Machine-learning estimates for materials that may not exist:

When Rb2AgNbSe4 (space group P-31c) is calculated with ML-r2SCAN meta-GGA, the estimated least direct gap is 1.98 eV.
We ran ML-HSE06 hybrid DFT on K3ReO5 (space group P3121) and found that its estimated least direct gap is 4.29 eV.